# Predictions of a model fitted to DFT for real and hypothetical materials (not calculations)

When a francium self-interstitial (Fr_i) in FrAgO (#139) (in the growth limit that most favours this defect) is calculated with ML-r2SCAN+rVV10 with HSE06 band edges (remark: further charges may be stable), the energy of defect formation with the Fermi level at the gap centre is 1.15 eV.
When monolayer antimonene on a W(100) electrode is calculated with ML-r2SCAN+rVV10 with HSE06 band edges (remark: this method failed a lab check), the Ec − EF at the interface is 1.14 eV.